HfZrO₄(110) (P1̄) [baddeleyite (110)] grown on Hf₂N₂S(011̄1) (P3̄m1) by ML-r2SCAN+rVV10 => smallest cross-interface atomic separation 2.1 Å